Properties predicted by machine learning (not simulated directly)

ML-r2SCAN+rVV10 with HSE06 band edges run on orthorhombic Ta3N5(001) with an orthorhombic CoB(110) overlayer (remark: this method failed a lab check) finished: electron barrier = 0.40 eV
ML-r2SCAN run on BaAuSnGe2 [I4mm] finished: estimated band gap = 0.00 eV
ML-r2SCAN run on Cr2Se4Sn [No. 227], Cr_Sn–Sn_Cr double antisite, charge: 0 finished: energy to exchange two nearby atoms = 1.51 eV
ML-r2SCAN with HSE06 band edges run on O4SnTi [No. 109], Cl substitutional on O (Cl_O) (remark: further charges may be stable) finished: transition level above valence band (+1/0) = 3.21 eV
ML-HSE06 run on GeInO3 [No. 162], H at an interstitial site (H_i) (remark: further charges may be stable) finished: transition level above valence band (+1/0) = 2.79 eV
ML-r2SCAN+rVV10 run on Zn–W–Zr–O glass (14.9 at.% Zn, 10.8 at.% W, 9 at.% Zr and 65.3 at.% O) (remark: a learned potential made the glass) finished: Young's modulus = 72 GPa
ML-PBEsol run on In5ZnZr6 (101) surface [No. 65] finished: work function = 4.07 eV
ML-HSE06 run on C12H18PtO14S2 [No. 2] finished: estimated band gap = 3.35 eV
ML-HSE06+SOC run on GaAs1−xSbx (x = 0.1875)/AlAs1−xPx (x = 0.0625) heterojunction, strained to GaAs (001) (remark: this method failed a lab check) finished: electron barrier from the first layer into the second = 0.05 eV
ML-r2SCAN+U run on CrTi2V3(PO4)6 [P1] finished: hole mass = 26.8 m_e
ML-r2SCAN+rVV10 run on Cl6O2TaV [No. 14] finished: hole mass = 7.6 m_e
ML-r2SCAN+rVV10 run on BeCa2P2 (130) surface [No. 36] finished: ionization potential = 3.71 eV
ML-HSE06 run on AsBeNa (001) surface [No. 129], from the bulk band edges finished: ionization potential = 2.46 eV
ML-r2SCAN run on La [No. 194], Sb at infinite dilution finished: heat of solution from its element = -2.39 eV
ML-r2SCAN run on Ga5Na3O9 (010) surface [No. 4] finished: ionization potential = 5.74 eV
ML-HSE06 run on Br4F5Ga2LaSr [No. 115] finished: estimated band gap = 3.92 eV
ML-HSE06 run on Y4CoIr3W4O24 [P1] finished: estimated band gap = 2.01 eV
ML-r2SCAN+rVV10 with HSE06 band edges run on hexagonal AlN(11-20) with a monoclinic CoGe(001) overlayer (remark: this method failed a lab check) finished: electron barrier = 2.96 eV
ML-r2SCAN+rVV10 with HSE06 band edges run on P63/mmc La(0001) on Cmc21 Cs2S3(110) (remark: this method failed a lab check) finished: electron barrier = 1.12 eV
ML-r2SCAN+rVV10 run on Fe2TeTh2 (10-14) surface [No. 166] finished: work function = 3.29 eV
ML-r2SCAN run on GdO4Ta [No. 141] finished: shear modulus = 43.5 GPa
ML-r2SCAN run on CaTiZn3Sn4Pt2O18 [P-1] finished: static dielectric constant = 16.9
ML-r2SCAN+rVV10 run on stack of two MgCu3Cl2(OH)6 monolayers (remark: this method failed a lab check) finished: work of separation = 0.740 J/m²
an ML model of a dielectric-dependent hybrid+SOC run on PbSnO3/YScO3 on KTaO3(001) (remark: this method failed a lab check) finished: hole barrier from the first layer into the second = 0.48 eV
ML-r2SCAN+rVV10 with HSE06 band edges run on Ccce AuSn4(010) on P-43n Ag3PO4(100) (remark: this method failed a lab check) finished: electron barrier = 0.38 eV
ML-r2SCAN+rVV10 with HSE06 band edges run on I-42d CuGaS2(103) on Cmc21 Ca3Ti2O7(100), fit 2 finished: valence offset (film less substrate) = 1.61 eV
ML-r2SCAN+rVV10 with HSE06 band edges run on orthorhombic Rb2S3(010)/NiSe(110) [F-43m] heterojunction finished: valence offset (film less substrate) = -0.08 eV
ML-r2SCAN run on Ti3Ga/InP(110) stack finished: interface energy = -0.41 J/m²
ML-r2SCAN run on GeNiTi [No. 160], Ti_Ni–Ni_Ti double antisite, charge: 0 finished: energy to exchange two nearby atoms = 2.74 eV
ML-r2SCAN with hybrid band edges run on a-Si0.6Mg0.4O1.16N0.29/GaN (remark: a learned potential made the glass; this method failed a lab check) finished: electron barrier = 2.83 eV
an ML model of a dielectric-dependent hybrid+SOC run on β-Al0.5In0.25Ga1.25O3/β-(AlxGa1−x)2O3 (x = 0.375) heterojunction, strained to β-AlGaO3 (−201) (remark: this method failed a lab check) finished: electron barrier from the first layer into the second = 0.39 eV
ML-r2SCAN with HSE06 band edges run on HfRh3/diamond(001) stack (remark: this method failed a lab check) finished: electron barrier = 4.32 eV